## TiTa2Rh5 in I4/mmm
ML-r2SCAN results
ρ × λ (best axis): 10.5 ×10⁻¹⁶ Ω m²

## rhombohedral La3Ru4Bi in R-3m, no. 166
ML-r2SCAN results
ρ × λ (best axis): 21.2 ×10⁻¹⁶ Ω m²

## Sr7LaIn4Ga16Au12 in I4/mmm
ML-r2SCAN results
ρ × λ (best axis): 12.7 ×10⁻¹⁶ Ω m²

## SrTi2Nb2O6 in P4/mmm
ML-r2SCAN+U results
ρ × λ (best axis): 28.4 ×10⁻¹⁶ Ω m²

## La2Pt4AuAs3 in P-4m2
ML-r2SCAN results
ρ × λ (best axis): 15.4 ×10⁻¹⁶ Ω m²

## tetragonal Sc2Ni2Pd in P4/mbm, no. 127
ML-r2SCAN results
ρ × λ (best axis): 10.3 ×10⁻¹⁶ Ω m²

## monoclinic Hf3Ag3Bi2Pd in Cm, no. 8
ML-r2SCAN results
ρ × λ (best axis): 21.9 ×10⁻¹⁶ Ω m²

## hexagonal ScNiIn in P-62m, no. 189
ML-r2SCAN results
ρ × λ (best axis): 8.3 ×10⁻¹⁶ Ω m²

## hexagonal Mg10Al4InGa in P-6m2, no. 187
ML-r2SCAN results
ρ × λ (best axis): 13.3 ×10⁻¹⁶ Ω m²

## orthorhombic ZrRuP2 in Pbcn, no. 60
ML-r2SCAN+rVV10 results
ρ × λ (best axis): 20.3 ×10⁻¹⁶ Ω m²

## orthorhombic Mg6SbAu6 in Cmcm, no. 63
ML-r2SCAN results
ρ × λ (best axis): 14.0 ×10⁻¹⁶ Ω m²

## orthorhombic YScPdRh in Amm2, no. 38
ML-r2SCAN results
ρ × λ (best axis): 12.2 ×10⁻¹⁶ Ω m²

## orthorhombic Nb4WIr3 in Pmmm, no. 47
ML-r2SCAN results
ρ × λ (best axis): 7.1 ×10⁻¹⁶ Ω m²

## tetragonal BaCu4Si3Ge3Pd2 in I4/mmm, no. 139
ML-r2SCAN results
ρ × λ (best axis): 13.0 ×10⁻¹⁶ Ω m²

## IrCr2Te6 in P-31m
ML-r2SCAN+rVV10 results
ρ × λ (best axis): 22.7 ×10⁻¹⁶ Ω m²

## Cu4Ge7Te10Se2 in Pmma
ML-r2SCAN results
ρ × λ (best axis): 34.2 ×10⁻¹⁶ Ω m²

## orthorhombic Cu3GeS4 in Pmn2_1, no. 31
ML-r2SCAN results
ρ × λ (best axis): 21.2 ×10⁻¹⁶ Ω m²

## hexagonal Sc3Ru2In3 in P-62m, no. 189
ML-r2SCAN results
ρ × λ (best axis): 10.9 ×10⁻¹⁶ Ω m²

## triclinic TiNb42Fe2W3 in P1, no. 1
ML-r2SCAN results
ρ × λ (best axis): 7.0 ×10⁻¹⁶ Ω m²

## orthorhombic Fe15AlAg4 in Pmmm, no. 47
ML-r2SCAN results
ρ × λ (best axis): 10.5 ×10⁻¹⁶ Ω m²

## monoclinic TiMg9Pd3 in C2/m, no. 12
ML-r2SCAN results
ρ × λ (best axis): 18.8 ×10⁻¹⁶ Ω m²

## Nb2Pd8Sb in C2/m
ML-r2SCAN results
ρ × λ (best axis): 15.6 ×10⁻¹⁶ Ω m²

## hexagonal Co6PdAs2 in P-62m, no. 189
ML-r2SCAN results
ρ × λ (best axis): 15.8 ×10⁻¹⁶ Ω m²

## Ti12Al3VGa6Ge in I-4m2
ML-r2SCAN results
ρ × λ (best axis): 22.0 ×10⁻¹⁶ Ω m²

## monoclinic NpNbSe4 in C2/m, no. 12
ML-r2SCAN+rVV10 results
ρ × λ (best axis): 39.7 ×10⁻¹⁶ Ω m²

## tetragonal Ti2NbAg2Ge3 in P4/mmm, no. 123
ML-r2SCAN results
ρ × λ (best axis): 19.2 ×10⁻¹⁶ Ω m²

## monoclinic Sr2Au2Hf in C2/m, no. 12
ML-r2SCAN results
ρ × λ (best axis): 21.6 ×10⁻¹⁶ Ω m²

## hexagonal Ti2FeGa3 in P6_3/mmc, no. 194
ML-r2SCAN results
ρ × λ (best axis): 20.4 ×10⁻¹⁶ Ω m²

## monoclinic Sn3Te2S2 in C2/m, no. 12
ML-r2SCAN+rVV10 results
ρ × λ (best axis): 23.3 ×10⁻¹⁶ Ω m²

## tetragonal LiNb4K8 in P-42_1m, no. 113
ML-r2SCAN results
ρ × λ (best axis): 46.6 ×10⁻¹⁶ Ω m²

## monoclinic La4Cu2Pd5 in P2/m, no. 10
ML-r2SCAN results
ρ × λ (best axis): 20.5 ×10⁻¹⁶ Ω m²

## orthorhombic Fe5Ir in Amm2, no. 38
ML-r2SCAN results
ρ × λ (best axis): 9.3 ×10⁻¹⁶ Ω m²